Estimates for ideal, clean interfaces

[ML-predicted r2SCAN+rVV10] tetragonal CoSn2 (100) on monoclinic ZrSe3 (001) (remark: this method failed a lab check: work of separation): interfacial work of separation = 0.5 J/m2
[ML-predicted r2SCAN+rVV10] c-BN (100) on rhombohedral LaAlO3 (01-12): interfacial work of separation = 2.97 J/m2
[ML-predicted r2SCAN+rVV10] orthorhombic Y3Ge4 (001) on β-NaN3 (11-20) (remark: this method failed a lab check: work of separation): interfacial work of separation = 0.75 J/m2
[ML-predicted r2SCAN+rVV10] cubic Pd3Sn (100) on cubic BaS (100) (remark: this method failed a lab check: work of separation): interfacial work of separation = 1.37 J/m2